Estimates from a network trained on simulations (not simulated directly):

Calculations on AlxGa1−xAs (x = 0.375)/GaAs1−xPx (x = 0.4375), strained to In0.125Ga0.875As (001) with ML-HSE06 with spin–orbit coupling (remark: this method failed a lab check) yield a valence band offset (Al0.375Ga0.625As relative to GaAs0.5625P0.4375) of -0.1 eV.
With ML-HSE06 with spin–orbit coupling, we obtain for InP/AlxGa1−xSb (x = 0.75), strained to GaAs0.3125Sb0.6875 (110) (remark: this method failed a lab check) a valence band offset (InP relative to Al0.75Ga0.25Sb) of -0.9 eV.
Calculations on InP/AlxGa1−xSb (x = 0.5), strained to GaSb (110) with ML-HSE06 with spin–orbit coupling (remark: this method failed a lab check) yield a valence band offset (InP relative to Al0.5Ga0.5Sb) of -0.7 eV.
With ML-HSE06 with spin–orbit coupling, we obtain for Si1−xGex (x = 0.34375)/InxAl1−xP (x = 0.625), strained to Ge (110) (remark: this method failed a lab check) a valence band offset (Si0.65625Ge0.34375 relative to In0.625Al0.375P) of 0.7 eV.
Calculations on AlxGa1−xSb (x = 0.5625)/InAs1−xPx (x = 0.9375), strained to GaSb (001) with ML-HSE06 with spin–orbit coupling (remark: this method failed a lab check) yield a valence band offset (Al0.5625Ga0.4375Sb relative to InAs0.0625P0.9375) of 0.6 eV.
Calculations on In0.5Ga0.5P0.75Sb0.25/Al0.625Ga0.375As on GaAs0.625P0.375(001) with ML-HSE06 with spin–orbit coupling (remark: this method failed a lab check) yield a valence band offset (In0.5Ga0.5P0.75Sb0.25 relative to Al0.625Ga0.375As) of 0.6 eV.
With ML-HSE06 with spin–orbit coupling, we obtain for AlAs/In0.375Al0.625As0.4375P0.5625, strained to GaAs (001) (remark: this method failed a lab check) a valence band offset (AlAs relative to In0.375Al0.625As0.4375P0.5625) of 0.0 eV.
Calculations on HgxCd1−xS (x = 0.0625)/In0.3125Al0.375Ga0.3125As0.8125P0.1875, strained to GaAs (110) with ML-HSE06 with spin–orbit coupling (remark: this method failed a lab check) yield a valence band offset (Hg0.0625Cd0.9375S relative to In0.3125Al0.375Ga0.3125As0.8125P0.1875) of -1.1 eV.